Please note that all values here are machine-learned estimates of the indicated method's results, not actual calculations or measurements. Some random noise has been added.

The total binding energy that ML-estimated DFT-HSE06 assigns to a vacancy with one In and one Sn on neighbouring lattice sites in diamond cubic Si (Fd-3m) (remark: all defects neutral) is about 2.71 eV.
With the ML-estimated DFT-HSE06 functional, the Eb (positive = bound) for neutral defects for a complex of an As substitutional on O and a F interstitial in ordered Hf0.5Zr0.5O2 (Pc, ordered alloy) works out to 0.9 eV.
[ML-estimated DFT-r2SCAN] The segregation energy (best interface site versus semiconductor bulk, negative values favour pile-up) for the Er/Si (100) interface with the Cu_i defect (remark: an idealized interface) is -2.7 eV.
The ML-estimated DFT-r2SCAN value of the film-substrate work of separation (including relaxation, with the impurity remaining on the surface where it is more stable) for RuAl (110) bonded to Mo2C (111) with H at 8.2 atoms per nm² in between (remark: not checked against measurements) is 2.22 J/m2.
At the ML-estimated DFT-HSE06 level, the attachment energy (one extra neutral interstitial joining a neutral cluster, positive if bound) for the defect in diamond cubic silicon made by adding an extra Pt atom between lattice sites to a monovacancy with three Ga substituted in its first shell is about 3.5 eV.
For a vacancy with one P and three Sb on neighbouring lattice sites in Ge (remark: all defects neutral), ML-estimated DFT-HSE06 gives the cumulative binding energy as 6.1 eV.
The ML-estimated DFT-HSE06 binding energy of the complex for neutral defects (> 0 is attractive) for the F–Ga complex (F_{Si}–Ga_{Si}) in Si (silicon) is 1.8 eV.
ML-estimated DFT-HSE06 predicts the overall binding energy for a vacancy decorated with one As and three Sn on adjacent substitutional sites in germanium (remark: all defects neutral) to be 3.06 eV.
Result for a nearest-neighbor $\mathrm{Na_{Si}}$–$\mathrm{S_{i}}$ pair in Si, ML-estimated DFT-HSE06 level, binding energy (positive if they attract) (between neutral defects): 3.2 eV.
Note that the ML-estimated DFT-r2SCAN relaxed separation work (lower of the values for leaving the impurity on the film or on the substrate) for a film of Zn (0001) on YF3 (010) with an amount of F equivalent to 0.40 ML at the interface (remark: not checked against measurements) is 0.71 J/m2.
The complex binding energy (neutral pair from neutral constituents, positive = bound) obtained with ML-estimated DFT-HSE06 for a Pt–N defect pair (Pt_i–N_i) in θ-alumina is 4.5 eV.
At the ML-estimated r2SCAN+rVV10 level, the relaxed separation work (lower of the values for leaving the impurity on the film or on the substrate) for the interface between In (101) and TaN-terminated Ta2N (11-21) containing 6.9 atoms/nm² of H (remark: this method has passed no lab check, and failed one on pairs that react) is about 1.3 J/m2.
Note on B-terminated ScB2 (11-21) coated with Sn (100), with 7.6e14 atoms/cm² of B at the boundary (remark: this method has passed no lab check, and failed one on pairs that react): relaxed separation work (lower of the values for leaving the impurity on the film or on the substrate) with ML-estimated r2SCAN+rVV10 is 1.1 J/m2.
For a system consisting of the Ti (0001)/ZnF2 (100) interface after the addition of 0.50 ML of Zr (remark: this method has passed no lab check, and failed one on pairs that react), the ML-estimated r2SCAN+rVV10 relaxed film-substrate work of separation is 2.5 J/m2.
In ML-estimated DFT-r2SCAN, the interface segregation energy (lowest-energy interface site minus semiconductor bulk site) associated with a substitutional In atom at the interface that Si (100) forms with a-TaYO4 (remark: an idealized interface; a learned potential made the glass) is -0.1 eV.
If you need the binding energy (positive if they attract) (between neutral defects) for the (Y_Si + Hᵢ) complex in zinc-blende Si₀.₅Ge₀.₅ (F4̄3m, No. 216, chemically ordered alloy), ML-estimated DFT-HSE06 gives about 2.1 eV.
Modelling the Cr–N complex (Cr_Mg–N_i) in B1 magnesium oxide with ML-estimated DFT-HSE06, one finds that the binding energy (positive if they attract) (between neutral defects) is 5.20 eV.
In the case of the Al interstitial located at the Si (110)/Zn boundary (remark: an idealized interface), the bulk-to-interface segregation energy from ML-estimated DFT-r2SCAN is -2.2 eV.
